Learned estimates of DFT results

1. (001) La₅Ga₂Bi₂ surface in Cmce, No. 64: ML-r2SCAN+rVV10 work function 2.69 eV
2. Cu5ScO4 in Pmma, (011) surface: ML-DFT-r2SCAN surface energy 0.72 J/m²